## Ga8GeO14 (space group Pmc21)
ML-DFT (r2SCAN) results
average linear thermal expansion coefficient at 300 K: 3.8 ×10⁻⁶ K⁻¹

## Ba2Li2YAg3S6 (space group C2/m)
ML-r2SCAN and r2SCAN+rVV10 results
total (electronic + ionic) dielectric constant: 14.2